Surrogate-model predictions

Calculations on P63/mmc Ti3AlC2(0001) on Pm-3m SrTl(111) with surrogate r²SCAN+rVV10 yield an ideal work of separation (W_sep) of 2.24 J/m².
Calculations on polar orthorhombic ZrO2(100) with a HfSi(110) overlayer with surrogate r²SCAN+rVV10 (remark: this method failed a lab check: work of separation) yield an ideal work of separation (W_sep) of 1.54 J/m².
Calculations on Pmmn Cu3Al(021) on P63/mmc NbSe2(0001) with surrogate r²SCAN+rVV10 yield an ideal work of separation (W_sep) of 1.21 J/m².
With surrogate r²SCAN+rVV10, we obtain for GaSb(110) with a BiAlO3(11-20) overlayer an ideal work of separation (W_sep) of 0.97 J/m².
Calculations on P4/mmm CuAu(101) on P213 RhSi(100) with surrogate r²SCAN+rVV10 yield an ideal work of separation (W_sep) of 2.59 J/m².
Calculations on Gd2BiO2(101) with a ZrS(001) overlayer with surrogate r²SCAN+rVV10 yield an ideal work of separation (W_sep) of 0.93 J/m².
Calculations on cubic BN(110) with a ScGe(010) overlayer with surrogate r²SCAN+rVV10 (remark: this method failed a lab check: work of separation) yield an ideal work of separation (W_sep) of 1.85 J/m².
Calculations on Bi2SiO5(100) with a LaRu2(110) overlayer with surrogate r²SCAN+rVV10 (remark: this method failed a lab check: work of separation) yield an ideal work of separation (W_sep) of 2.71 J/m².
With surrogate r²SCAN+rVV10, we obtain for Ti3InN(100) with a PtTe2(0001) overlayer an ideal work of separation (W_sep) of 1.75 J/m².
Calculations on Pm-3m VIr3(110) on Im-3m Mo(110) with surrogate r²SCAN+rVV10 yield an ideal work of separation (W_sep) of 5.58 J/m².
With surrogate r²SCAN+rVV10, we obtain for Pm-3m YZn(111) on R-3m PdCoO2(0001) an ideal work of separation (W_sep) of 5.07 J/m².
With surrogate r²SCAN+rVV10, we obtain for K2Se(111) with a Pm(0001) overlayer (remark: this method failed a lab check: work of separation) an ideal work of separation (W_sep) of 0.45 J/m².